Q: What does ML-r2SCAN give for tetragonal Sr2AlCuPd10Au4 [P-4m2]?
A: The colour CIELAB (L*) is 79.

Q: What does ML-r2SCAN give for monoclinic Cu2Zn8Y [C2/m]?
A: The colour CIELAB (L*) is 85.

Q: What does ML-r2SCAN give for tetragonal HfPtZn5 [P4/mmm]?
A: The colour CIELAB (L*) is 77.

Q: What does ML-r2SCAN give for trigonal MnGa15CoAu2 [P-3m1]?
A: The colour CIELAB (L*) is 86.

Task: estimate the ML-r²SCAN+rVV10 result for trigonal ScSi2AgAu [P3m1].
Answer: colour CIELAB (L*) 76

Task: estimate the ML-r2SCAN result for monoclinic TiRhMnZn [P2/m].
Answer: colour CIELAB (L*) 78

Q: What does ML-r2SCAN give for triclinic Mg8Zr4W3S3 [P1]?
A: The colour CIELAB (L*) is 77.

Task: estimate the ML-r2SCAN result for monoclinic ScHf3C2Co6 [C2/m].
Answer: colour CIELAB (L*) 76